Surrogate-model predictions

According to ML-estimated r2SCAN+rVV10, a trigonal germanium dioxide (10-10)/manganese(II) fluoride (100) junction has a work of separation of 1.4 J/m².
At the ML-estimated r2SCAN+rVV10 level, a TaIr3(111)/HfIr3(100) junction shows a work of separation of 5.63 J/m².
At the ML-estimated r2SCAN+rVV10 level, a Cu15Si4(100)/lanthanum monoselenide (100) junction shows a work of separation of 1.78 J/m².
According to ML-estimated r2SCAN+rVV10, R-3m PdCoO2(0001) on P63mc BeO(11-20) (remark: this method failed a lab check: work of separation) has a work of separation of 1.68 J/m².